These calculated values have been blurred a little, so none is exact

beta-Si₃N₄, C–O defect pair (C_{Si}–O_{N}) | approximate HSE06 | charge-state transition level (0/1+) under the CBM 2.65 eV
Si₂N₂O in Cmc2₁, no. 36, B–vacancy defect pair (B_{Si}–V_{N}) | approximate HSE06 (remark: B_Si–v_N(+2) can rearrange into a lower defect; B_Si–v_N can rearrange into a lower defect) | charge-state transition level (0/2+) under the CBM 5.05 eV
rhombohedral LaAlO3 in R-3c, Mg on Al's site next to a vacancy of O | approximate HSE06 | charge-state transition level (1+/2+) under the CBM 5.4 eV
GaAs, S–vacancy defect pair (S_{As}–V_{Ga}) | approximate HSE06 | charge-state transition level (2−/1−) under the CBM 0.98 eV
3C-SiC in F4̄3m, no. 216, B–H defect pair (B_{C}–Hᵢ) | approximate HSE06 | charge-state transition level (0/1+) under the CBM 1.72 eV
alpha-quartz SiO2 in P3221, Mg on Si's site next to interstitial Cu | approximate HSE06 (remark: Mg_Si–Cu_i(0) can rearrange into a lower defect; Mg_Si–Cu_i can rearrange into a lower defect) | charge-state transition level (1−/0) under the CBM 3.93 eV
AlN, As-for-N substitution (As_{N}) | approximate HSE06 (remark: As_N can rearrange into a lower defect) | charge-state transition level (0/1+) under the CBM 4.28 eV
o-HfO₂ in Pca2₁, no. 29, La–Ta defect pair (La_{Hf}–Ta_{Hf}) | approximate HSE06 | charge-state transition level (0/1+) under the CBM 5.7 eV
monoclinic ZrO₂, Cl–Y defect pair (Cl_{O}–Y_{Zr}) | approximate HSE06 | charge-state transition level (1−/0) under the CBM -0.03 eV
GaN, C–vacancy defect pair (C_{Ga}–V_{N}) | approximate HSE06 (remark: C_Ga–v_N can rearrange into a lower defect; at or just beyond a band edge in HSE06) | charge-state transition level (1−/0) under the CBM -0.09 eV
anatase TiO₂ in I4₁/amd, no. 141, Mg–H defect pair (Mg_{Ti}–Hᵢ) | approximate HSE06 (remark: the host may rearrange around Mg_Ti–H_i(+1)) | charge-state transition level (1−/1+) under the CBM 2.74 eV
ZrSiO4 in I41/amd, F on O's site next to a vacancy of Si | approximate HSE06 (remark: F_O–v_Si(+1) can rearrange into a lower defect; the host may rearrange around F_O–v_Si(+1); F_O–v_Si can rearrange into a lower defect) | charge-state transition level (0/1+) under the CBM 4.73 eV
Si, Zn–C defect pair (Zn_{Si}–Cᵢ) | approximate HSE06 (remark: Zn_Si–C_i can rearrange into a lower defect) | charge-state transition level (2−/1−) under the CBM 0.1 eV
cubic Y₂O₃, Al–Zr defect pair (Al_{Y}–Zr_{Y}) | approximate HSE06 | charge-state transition level (1+/2+) under the CBM 5.2 eV
h-BN in P63/mmc, C on B's site next to a vacancy of N | approximate HSE06 (remark: C_B–v_N can rearrange into a lower defect) | charge-state transition level (2−/0) under the CBM 2.06 eV
diamond (C), Ge–S defect pair (Ge_{C}–S_{C}) | approximate HSE06 | charge-state transition level (1−/0) under the CBM 0.23 eV
bixbyite In2O3 in Ia-3, Si on In's site next to interstitial O | approximate HSE06 | charge-state transition level (1+/2+) under the CBM 1.36 eV